Estimates for ideal, clean interfaces

At the estimated r2SCAN+rVV10 level, a Mo2GaC(0001) (P63/mmc)/Be(0001) (P63/mmc) junction shows a W_sep of 4.93 J/m².